# A fitted model's guesses for known or invented materials

When MnVAs₂O₇ (C2) is calculated with ML-r2SCAN+U (remark: without LO-TO splitting), the highest Γ-point phonon frequency is 882 cm^-1.
We ran ML-r2SCAN+rVV10 on LaSc₂VCoS₇ (P1̄) (remark: without LO-TO splitting) and found that its highest Γ-point phonon frequency is 369 cm^-1.
We ran ML-r2SCAN+U on the potassium manganese fluoride K₂MnF₆ (Fm3̄m) (remark: without LO-TO splitting) and found that its highest Γ-point phonon frequency is 642 cm^-1.
We ran ML-r2SCAN on the calcium rhodium oxide Ca₄Rh₂O₉ (P3̄c1) (remark: without LO-TO splitting) and found that its highest Γ-point phonon frequency is 668 cm^-1.
When Zn₂Cu₂TeS₃ (C2) is calculated with ML-HSEsol (remark: without LO-TO splitting), the highest Γ-point phonon frequency is 326 cm^-1.
When Pu2ThBi2O9 (P-3m1) is calculated with ML-r2SCAN (remark: without LO-TO splitting), the highest Γ-point phonon frequency is 600 cm^-1.
When the scandium magnesium carbide Sc₂MgC (P6₃/mmc) is calculated with ML-r2SCAN (remark: without LO-TO splitting), the highest Γ-point phonon frequency is 527 cm^-1.
We ran ML-r2SCAN on Y₂SiSe₄Te (P3m1) (remark: without LO-TO splitting) and found that its highest Γ-point phonon frequency is 450 cm^-1.
We ran ML-r2SCAN+U on the strontium iron fluoride SrFeF₅ (P2₁/c) (remark: without LO-TO splitting) and found that its highest Γ-point phonon frequency is 584 cm^-1.
When the francium titanium molybdenum oxide Fr₂Ti₅Mo₃O₂₀ (Pnc2) is calculated with ML-r2SCANh (remark: without LO-TO splitting), the highest Γ-point phonon frequency is 1012 cm^-1.
We ran ML-r2SCAN on SrAl2O(BO3)2 (R-3c) (remark: without LO-TO splitting) and found that its highest Γ-point phonon frequency is 1336 cm^-1.
We ran ML-r2SCANh on MgZnIn₄Si₂N₈ (P1) (remark: without LO-TO splitting) and found that its highest Γ-point phonon frequency is 832 cm^-1.
When SrHf3ZnSi3O14 (P-1) is calculated with ML-r2SCAN (remark: without LO-TO splitting), the highest Γ-point phonon frequency is 1046 cm^-1.
When the niobium indium bismuth sulfide Nb₂InBi₃S₈ (Imma) is calculated with ML-r2SCAN (remark: without LO-TO splitting), the highest Γ-point phonon frequency is 352 cm^-1.
We ran ML-r2SCANh on Fr3Y(AsO4)2 (P-3m1) (remark: without LO-TO splitting) and found that its highest Γ-point phonon frequency is 916 cm^-1.
We ran ML-r2SCAN+rVV10 on BaSrZr2Pd2Se6 (I4/mmm) (remark: without LO-TO splitting) and found that its highest Γ-point phonon frequency is 263 cm^-1.
When the sodium indium sulfide NaInS₂ (Pmc2₁) is calculated with ML-r2SCAN+rVV10 (remark: without LO-TO splitting), the highest Γ-point phonon frequency is 339 cm^-1.
When Nb₂V₃SbAs₆O₂₄ (P2₁/m) is calculated with ML-r2SCAN+U (remark: without LO-TO splitting), the highest Γ-point phonon frequency is 1002 cm^-1.
We ran ML-r2SCAN on Np₂O₂S (P3̄m1) (remark: without LO-TO splitting) and found that its highest Γ-point phonon frequency is 421 cm^-1.
We ran ML-r2SCAN on Ti(PS₄)F (Pnma) (remark: without LO-TO splitting) and found that its highest Γ-point phonon frequency is 681 cm^-1.
When Y₆MgO₄(AsO₄)₄ (P1̄) is calculated with ML-HSE06 (remark: without LO-TO splitting), the highest Γ-point phonon frequency is 907 cm^-1.
We ran ML-r2SCAN+rVV10 on Na₉SrLu₃HgI₂₀ (Pm) (remark: without LO-TO splitting) and found that its highest Γ-point phonon frequency is 185 cm^-1.
We ran ML-r2SCAN+rVV10 on Ba2AuRh2F2 (P-4m2) (remark: without LO-TO splitting) and found that its highest Γ-point phonon frequency is 278 cm^-1.
We ran ML-r2SCAN+U on Y2ScVO6 (R3) (remark: without LO-TO splitting) and found that its highest Γ-point phonon frequency is 659 cm^-1.
We ran ML-r2SCAN on Hf2Mn2FeCoS8 (Imma) (remark: without LO-TO splitting) and found that its highest Γ-point phonon frequency is 366 cm^-1.
We ran ML-r2SCAN on Sr4Bi2Se (Pbam) (remark: without LO-TO splitting) and found that its highest Γ-point phonon frequency is 182 cm^-1.
We ran ML-r2SCANh on the beryllium zinc germanide BeZnGe₄ (P4₁) (remark: without LO-TO splitting) and found that its highest Γ-point phonon frequency is 500 cm^-1.
When AuBe5-type ZrCu₅ is calculated with ML-r2SCAN (remark: without LO-TO splitting), the highest Γ-point phonon frequency is 330 cm^-1.
We ran ML-r2SCAN on the magnesium beryllium zinc telluride Mg₃Be₆Zn₇Te₁₆ (P1) (remark: without LO-TO splitting) and found that its highest Γ-point phonon frequency is 465 cm^-1.
We ran ML-r2SCAN on the magnesium gallium scandium sulfide MgGaScS₄ (Imma) (remark: without LO-TO splitting) and found that its highest Γ-point phonon frequency is 393 cm^-1.
We ran ML-r2SCAN on Sn₃Pb₃N₄O₆ (P4₃22) (remark: without LO-TO splitting) and found that its highest Γ-point phonon frequency is 877 cm^-1.
When Hf₃Zr intermetallic (Immm) is calculated with ML-r2SCAN+rVV10 (remark: without LO-TO splitting), the highest Γ-point phonon frequency is 162 cm^-1.